Near room temperature, the ML-estimated fundamental band gap of In$_{2}$AgAsS$_{5}$ is 2.1 eV.

Near room temperature, the ML-estimated fundamental band gap of Sr$_{6}$Hf$_{3}$NiTeS$_{12}$ is 1.2 eV.

Near room temperature, the ML-estimated Young's modulus E of RhSbSi is 167 GPa.

Near room temperature, the ML-estimated fundamental band gap of SiAsSe$_{3}$ is 1.5 eV.

Near room temperature, the ML-estimated mean atomic volume of Sr$_{2}$Y(MnO$_{2}$)$_{4}$ is 12.83 Å³.

Near room temperature, the ML-estimated enthalpy of formation from the elements of Ni$_{0.1675}$Cr$_{0.5025}$Se$_{2}$ is -0.39 eV/atom.

Near room temperature, the ML-estimated fundamental band gap of Ag$_{2}$TbI$_{4.96}$Br$_{0.04}$ is 4.2 eV.

Near room temperature, the ML-estimated melting temperature T_m of Sb$_{2}$Rh$_{3}$S$_{2}$ is 1315 kelvins.

Near room temperature, the ML-estimated highest phonon frequency of Zn3TeS3Cl is 390 cm⁻¹.

Near room temperature, the ML-estimated mean atomic volume of HgH$_{7}$C$_{3}$BrO$_{6}$ (P6$_{3}$) is 12.00 Å³.

Near room temperature, the ML-estimated lattice constant c of BaEu$_{2}$MnO$_{5}$ [P4/mbm] is 7.98 angstroms.

Near room temperature, the ML-estimated elastic constant C11 of CsMn3Br2F5 is 71 GPa.

Near room temperature, the ML-estimated highest phonon frequency of Ce$_{0.69}$Eu$_{0.31}$O$_{1.925}$ is 620 cm⁻¹.

Near room temperature, the ML-estimated static relative permittivity of RbMgNaO$_{2}$ (P2$_{1}$/c) is 9.

Near room temperature, the ML-estimated hardness of Ti$_{0.82}$Ta$_{0.09}$V$_{0.01}$Al$_{1.08}$ (space group P4/mmm) is 4.24 GPa.

Near room temperature, the ML-estimated melting temperature T_m of K$_{0.52}$Cs$_{0.48}$Cl is 847 kelvins.